These calculated values have been blurred a little, so none is exact.

If you need the transition level above valence band (-4/-5) for a nearest-neighbor W_Hf–Y_Zr pair in monoclinic ordered Hf0.5Zr0.5O2 (Pc, no. 7, ordered alloy) (remark: some electrons of W_Hf–Y_Zr(-4) may be the host's own; some electrons of W_Hf–Y_Zr(-5) may be the host's own), approximate HSE06 hybrid DFT gives 4.6 eV.
What does approximate r2SCAN meta-GGA give for the transition level above valence band (-2/-3) of C on O's site next to Ta on Hf's site in monoclinic HfO2 (P21/c) (remark: at or just beyond a band edge in HSE06)? about 5.5 eV.
In the approximate PBE0 description of a nearest-neighbor Sr_La–V_La pair in rhombohedral perovskite LaAlO3 (remark: Sr_La–v_La(0) has rearranged away from the named sites; the host may rearrange around Sr_La–v_La(0); Sr_La–v_La(-2) has rearranged away from the named sites; the host may rearrange around Sr_La–v_La(-2)), the transition level above valence band (0/-2) is 1.18 eV.
According to approximate r2SCAN meta-GGA, the transition level above valence band (+2/+1) for a nearest-neighbor F_O–Zr_Y pair in cubic Y2O3 (Ia-3, no. 206) equals about 4.02 eV.
With approximate PBE0, the transition level above valence band (+5/+4) for C on Al's site next to C on O's site in alpha-Al2O3 (R-3c) (remark: C_Al–C_O(+5) may not be converged; the host may rearrange around C_Al–C_O(+4); the host may rearrange around C_Al–C_O(+5); a level of C_Al–C_O may be missing) is 2.03 eV.
The approximate HSE06 hybrid DFT transition level above valence band (+1/0) for a nearest-neighbor Be_Al–V_Al pair in AlN (remark: Be_Al–v_Al(+1) can rearrange into a lower defect; the host may rearrange around Be_Al–v_Al(+1); Be_Al–v_Al can rearrange into a lower defect) is about 1.59 eV.
Approximate PBE0 | Sr on Hf's site next to Ta on Hf's site in HfZrO4 (Pc, an ordered alloy) | transition level above valence band (-2/-3) | 5.7 eV
Checked the approximate r2SCAN meta-GGA transition level above valence band (-3/-4) for a nearest-neighbor C_Al–Hf_Al pair in corundum (Al2O3) (remark: C_Al–Hf_Al(-3) has rearranged away from the named sites; the host may rearrange around C_Al–Hf_Al(-3); C_Al–Hf_Al(-4) can rearrange into a lower defect; C_Al–Hf_Al(-4) has rearranged away from the named sites; the host may rearrange around C_Al–Hf_Al(-4); C_Al–Hf_Al(-4) may not be converged) and got about 5.7 eV.
This section concerns a nearest-neighbor In_Ga–Zn_Ga pair in GaN, whose transition level above valence band (0/-1) in approximate HSE06 hybrid DFT is about 0.49 eV.
Result for Ti on Hf's site next to Zr on Hf's site in monoclinic HfO2 (P21/c), approximate PBE0 level, transition level above valence band (0/-1): about 4.22 eV.
The approximate HSE06 hybrid DFT prediction for the transition level above valence band (-1/-2) of a nearest-neighbor C_N–V_B pair in zinc-blende BN (remark: C_N–v_B can rearrange into a lower defect) is 2.2 eV.
The approximate HSE06 hybrid DFT number for the transition level above valence band (+1/0) of a nearest-neighbor Ag_Zn–Sn_Zn pair in ZnO (remark: at or just beyond a band edge in HSE06) is about 2.54 eV.
For the transition level above valence band (+1/0) of a nearest-neighbor F_O–Y_Ge pair in alpha-quartz GeO2, approximate PBE0 yields 1.2 eV.
The approximate PBE0 value of the transition level above valence band (+3/+2) for a nearest-neighbor C_Al–O_i pair in corundum (Al2O3) (remark: the host may rearrange around C_Al–O_i(+3)) is about 1.2 eV.
Within the approximate HSE06 hybrid DFT approximation, the transition level above valence band (+1/0) for a nearest-neighbor F_O–Hf_Al pair in α-Al2O3 (R-3c, no. 167) takes the value about 6.9 eV.
With exchange and correlation described by approximate r2SCAN meta-GGA, the transition level above valence band (+1/0) for a nearest-neighbor Nb_W–V_W pair in 2H-WSe2 (remark: at or just beyond a band edge in HSE06) is 0.2 eV.
The approximate HSE06 hybrid DFT number for the transition level above valence band (+2/0) of a nearest-neighbor Si_In–H_i pair in CuAu-type In0.5Ga0.5As (ordered alloy) is about 0.3 eV.
In this work, the transition level above valence band (-1/-2) for a nearest-neighbor Sc_Zr–Ti_Zr pair in baddeleyite (ZrO2) at the approximate HSE06 hybrid DFT level is 3.64 eV.
